Surrogate-model predictions for materials that may not exist

| Formula | Space group | Method | Birefringence at a wavelength of 589 nm |
|---|---|---|---|
| NdYIn2O6 | P31m, #157 | ML-r²SCAN+rVV10 shifted to the HSE06 gap | 0.03 |
| Tl4Fe2MoPd5F8 | P1, #1 | ML-r²SCAN+U shifted to the HSE06 gap | 0.9 |
| Li4Sc3GaS8 | R-3m | ML-r²SCAN shifted to the HSE06 gap | 0.24 |
| Cs2TlAgAuCl7 | C2/c, #15 | ML-r²SCAN+rVV10 shifted to the HSE06 gap | 1.0 |
| IrSF | R3m, #160 | ML-r²SCAN shifted to the HSE06 gap + spin-orbit coupling | 0.8 |
| ordered Na0.4Rb0.6F | P-1, #2 | ML-r²SCAN shifted to the HSE06 gap | 0.0022 |
| CsOsO3V | Pnma, #62 | ML-r²SCAN shifted to the HSE06 gap | 0.9 |
| K6Y2FeICl2O18 | P312 | ML-r²SCAN shifted to the HSE06 gap | 0.019 |